1. monoclinic Sr15Se2S4Br18(31-1) (P21/c, No. 14): ML-r2SCAN+rVV10 VBM depth below vacuum 5.27 eV
2. Ag2Ta4O11 (R-3c), (11-20) surface: ML-r²SCAN VBM depth below vacuum 6.49 eV
3. orthorhombic Ba2ZnO3(100) (Immm, No. 71): ML-r²SCAN VBM depth below vacuum 2.97 eV
4. melilite-type Y2Be2GeO7(100): ML-r²SCAN VBM depth below vacuum 6.30 eV
5. orthorhombic RaPdS2(110) (Cmcm, No. 63): ML-r2SCAN+rVV10 VBM depth below vacuum 3.32 eV
6. cubic lithium hexafluorotantalate (LiTaF6) (Fm-3m, No. 225), (100) slab: ML-r²SCAN VBM depth below vacuum 10.27 eV
7. Nd6Sc3V3Se2O19 (C2), (10-1) surface: ML-r²SCAN (remark: 4f levels left out) VBM depth below vacuum 5.15 eV
8. cubic Ba2SrWO6(311) (Fm-3m, No. 225): ML-r²SCAN VBM depth below vacuum 4.32 eV
9. rhombohedral CuGe(BO3)2(11-23) (R-3, No. 148): ML-r²SCAN VBM depth below vacuum 7.01 eV
10. rhombohedral Ca2ZrPbN4(11-20) (R-3m, No. 166): ML-r2SCAN+rVV10 VBM depth below vacuum 3.76 eV
11. monoclinic Nd3MgZrN5(010) (Cm, No. 8): ML-r²SCAN (remark: 4f levels left out) VBM depth below vacuum 3.18 eV
12. monoclinic AgMnBr3(20-1) (C2/m, No. 12): ML-r2SCAN+U+rVV10 VBM depth below vacuum 6.55 eV
13. monoclinic Y2Si9B36C(021) (Cm, No. 8): ML-r²SCAN VBM depth below vacuum 4.64 eV
14. monoclinic Si2Se3(001) (C2, No. 5): ML-r2SCAN+rVV10 VBM depth below vacuum 5.90 eV
15. orthorhombic Ba3Bi2O(010) (Pbam, No. 55): ML-r2SCAN+rVV10 VBM depth below vacuum 1.71 eV
16. monoclinic Ca3Cr2(AsO4)4(010) (P21/c, No. 14): ML-r²SCAN VBM depth below vacuum 5.66 eV